Estimates, from a fitted model

Columns: ML-estimated thermal conductivity κ [W/(cm K)]; ML-estimated highest phonon frequency [cm⁻¹]; ML-estimated bulk modulus [GPa]; ML-estimated formation enthalpy [eV per atom]; ML-estimated Debye temperature [K]
KAg<sub>5</sub>O<sub>3</sub> (P-62c, No. 190) | 0.010, 540, 56, -0.43, 177
CeSbTe<sub>0.2</sub>Se<sub>1.8</sub>O | 0.0064, 420, 60, -1.77, 209
LaY<sub>2</sub>Tl<sub>3</sub>Se<sub>6</sub> | 0.009, 180, 39.8, -1.52, 187
Al<sub>3</sub>Te<sub>2</sub>Se (C2/m, No. 12) | 0.064, 400, 33.5, -0.61, 215
Mn<sub>2</sub>S | 0.035, 370, 86, -0.52, 395
ScSiN<sub>2</sub> | 0.29, 870, 177, -1.65, 766
LiSmSiS<sub>4</sub> | 0.013, 550, 47.1, -1.60, 303
KBiSO | 0.011, 530, 36.8, -1.17, 200
NaTlSn | 0.024, 160, 26.5, -0.18, 143
CoNiSi2 | 0.23, 420, 181, -0.46, 541
Eu2CuSe0.9S2.1 | 0.014, 270, 64, -1.78, 242
Sm9Fe4Ge2HO24 | 0.027, 910, 170, -2.93, 428
RbBiZn | 0.019, 170, 25.0, -0.35, 159
Sr<sub>0.95</sub>Hg<sub>0.05</sub>Te | 0.026, 130, 37.0, -1.88, 198
InSnTe<sub>3</sub> | 0.0056, 200, 29.2, -0.28, 150
MgSe<sub>3</sub> | 0.016, 300, 33.1, -0.70, 229